Predictions of a model fitted to DFT for materials that may not exist

CsSeF$_5$ in C2/c
functional: ML-r2SCAN
electron effective mass: 3.3 electron masses

Cu$_3$K$_7$O$_8$ in P$\bar{1}$
functional: ML-r2SCAN
shear modulus: 15.9 GPa

Gd$_2$SCl$_4$ in C2/c, Cl–S antisite pair, charge: 0
functional: ML-r2SCAN
energy to exchange two nearby atoms: 0.71 eV

Xe(110)/MoO$_3$(100)
functional: ML-r2SCAN+rVV10
remark: this method failed a lab check
work of separation: 0.12 J/m²